Machine-learning estimates, not calculations

{"compound": "Fm-3m VN(100) on R-3m NaYS2(10-14)", "method": "ML-estimated r²SCAN+rVV10", "remark": "this method failed a lab check: work of separation", "separation work [J/m^2]": 0.64}
{"compound": "tetragonal FePt (001)/cubic RuSe2 (100)", "method": "ML-estimated r²SCAN+rVV10", "remark": "this method failed a lab check: work of separation", "separation work [J/m^2]": 2.44}
{"compound": "cubic perovskite RbCaF3 (100)/cubic MgTe2 (100)", "method": "ML-estimated r²SCAN+rVV10", "separation work [J/m^2]": 0.45}
{"compound": "hexagonal Pt2B (0001)/rhombohedral Ti8C5 (0001)", "method": "ML-estimated r²SCAN+rVV10", "separation work [J/m^2]": 6.02}
{"compound": "Co(0001) on HfGeO4(001) (scheelite structure)", "method": "ML-estimated r²SCAN+rVV10", "remark": "this method failed a lab check: a work of adhesion's change between two substrates", "ideal work of separation (W_sep) [J/m^2]": 1.23}
{"compound": "fcc Cu (100)/body-centered cubic Li (100)", "method": "ML-estimated r²SCAN+rVV10", "separation work [J/m^2]": 2.01}
{"compound": "tetragonal Sn (110)/Fe2P-type Pd2Si (10-10)", "method": "ML-estimated r²SCAN+rVV10", "separation work [J/m^2]": 2.2}
{"compound": "3C-Ag (100)/cubic Fe (111)", "method": "ML-estimated r²SCAN+rVV10", "separation work [J/m^2]": 2.38}
{"compound": "hexagonal PtSb (10-11)/orthorhombic AuSn4 (001)", "method": "ML-estimated r²SCAN+rVV10", "separation work [J/m^2]": 1.8}
{"compound": "film of CuZn (110) on TiN (110) (rock salt structure)", "method": "ML-estimated r²SCAN+rVV10", "remark": "this method has passed no lab check, and failed one on pairs that react", "ideal work of separation (W_sep) [J/m^2]": 2.82}
{"compound": "rhombohedral Cs2O (10-14)/rhombohedral RbTmS2 (10-11)", "method": "ML-estimated r²SCAN+rVV10", "separation work [J/m^2]": 0.52}
{"compound": "orthorhombic PtGe2 (110)/hexagonal Ru (10-10)", "method": "ML-estimated r²SCAN+rVV10", "separation work [J/m^2]": 3.36}
{"compound": "C2/c Cu6Sn5(110) on P63/mmc Mg(0001)", "method": "ML-estimated r²SCAN+rVV10", "separation work [J/m^2]": 1.58}
{"compound": "hexagonal Mg (10-11)/tetragonal MgF2 (110)", "method": "ML-estimated r²SCAN+rVV10", "remark": "this method failed a lab check: work of separation", "separation work [J/m^2]": 0.68}
{"compound": "film of V (110) on Ta-terminated TaN (10−11) (tungsten carbide structure)", "method": "ML-estimated r²SCAN+rVV10", "remark": "this method has passed no lab check, and failed one on pairs that react", "ideal work of separation (W_sep) [J/m^2]": 4.71}
{"compound": "orthorhombic PtSi (100)/rhombohedral Ti5Al2C3 (0001)", "method": "ML-estimated r²SCAN+rVV10", "separation work [J/m^2]": 4.39}
{"compound": "CsCl-type TbMg (110)/orthorhombic ScGe (001)", "method": "ML-estimated r²SCAN+rVV10", "separation work [J/m^2]": 1.89}
{"compound": "hexagonal ZrB2 (11-20)/hexagonal Nb3S4 (11-20)", "method": "ML-estimated r²SCAN+rVV10", "separation work [J/m^2]": 2.05}
{"compound": "trigonal Sc2C (01-11)/body-centered cubic K (111)", "method": "ML-estimated r²SCAN+rVV10", "separation work [J/m^2]": 0.55}
{"compound": "P42/mnm RuO2(100) on C2/m In2Ge2O7(010)", "method": "ML-estimated r²SCAN+rVV10", "remark": "this method failed a lab check: work of separation", "separation work [J/m^2]": 1.04}
{"compound": "cubic MgSe2 (100)/tetragonal PbClF (001)", "method": "ML-estimated r²SCAN+rVV10", "separation work [J/m^2]": 0.25}
{"compound": "α-Li3N (10-10)/rhombohedral RbDyO2 (10-14)", "method": "ML-estimated r²SCAN+rVV10", "separation work [J/m^2]": 1.18}
{"compound": "P42/mmc PtS(101) on Fm-3m Rb2TeCl6(110)", "method": "ML-estimated r²SCAN+rVV10", "separation work [J/m^2]": 0.27}
{"compound": "monoclinic TaSe3 (10-1)/cubic PbS (110)", "method": "ML-estimated r²SCAN+rVV10", "remark": "this method failed a lab check: work of separation", "separation work [J/m^2]": 0.32}